A fitted model's guesses for materials that may not exist

crystal & symmetry & case & functional & remark & result \\
\hline
YCu2 on AlN(000-1) & - & - & ML-r2SCAN & - & interface energy 1.35 J/m² \\
hexagonal Hf$_3$Al$_3$C$_5$(0001)/orthorhombic MoO$_3$(100) & - & - & ML-r2SCAN+rVV10 & this method failed a lab check & work of separation 3.13 J/m² \\
CoZn$_{13}$/GaAs(100) stack & - & - & ML-r2SCAN with HSE06 band edges & this method failed a lab check & electron barrier 0.68 eV \\
SrSeO$_3$ & No. 11 & $\mathrm{F_{O}}$ center & ML-DD-RSH-CAM & further charges may be stable & transition level above valence band (+1/0) 3.67 eV \\